Learned estimates of DFT results for possibly hypothetical materials

SiC (P63mc), I on Si's site by an ML model of the study of a defect (r²SCAN, against HSE06's band edges) (remark: further charges may be stable) => ΔHf of the defect at EF = E_VBM + Eg/2 in its most favorable growth limit 7.9 eV
SnCuLa3Se7 (P63, hexagonal), Sb incorporated on the Sn sublattice (Sb_Sn), Δμ at the growth limit of lowest defect ΔHf by ML-r²SCAN+rVV10 with HSE06 band edges (remark: further charges may be stable) => defect formation energy E^f for a mid-gap Fermi level 0.6 eV
GaScTe3 (Pnma, orthorhombic), Te antisite on the Sc site (Te_Sc), Δμ at the growth limit of lowest defect ΔHf by ML-r²SCAN+rVV10 with HSE06 band edges (remark: further charges may be stable) => defect formation energy E^f for a mid-gap Fermi level 1.3 eV
ZnF2 (P42/mnm), interstitial Pd, in the growth that favours it most by ML-r²SCAN with HSE06 band edges (remark: further charges may be stable) => defect formation energy E^f for a mid-gap Fermi level 2.7 eV